Approximate values: calculated results with some random noise added.

The value we adopt for the approximate r2SCAN meta-GGA Em in the (0 1 0) plane (upper bound) of Mg interstitial migration in polar orthorhombic HfO₂ (Pca2₁, no. 29, 2+ charge state) is 2.36 eV.
[approximate r2SCAN meta-GGA] The metastable ε(6+/5+) − Ev for the Al-N pair (AlTi–NO) in anatase TiO₂ (remark: Al_Ti–N_O(+6) may not be converged) is about 1.88 eV.
The approximate r²SCAN (VASP, on a learned potential's structure, coarse mesh) data give the E_seg per defect for a (101̄3) GB in Ru with C occupying interstitial site 1 and S substituting for Ru at the expanded site as about -1.4 eV.
System: Ta migration by the vacancy mechanism in HfO2 (P21/c, monoclinic, on Hf's site, paired with a vacancy of Hf, charge -3); functional: approximate HSE06 hybrid DFT; highest transition state energy for dopant hopping: about 3.87 eV.
The approximate r2SCAN meta-GGA functional places the upper-bound migration barrier for 3D percolation for C migration by the interstitial mechanism in HfSiO4 (I41/amd, zircon-type, charge +4) at about 2.6 eV.
For Ru interstitial migration in 4H-SiC (P6₃mc, no. 186, neutral charge state), the upper-bound migration barrier for 3D percolation expected from approximate r2SCAN meta-GGA is 2.99 eV.
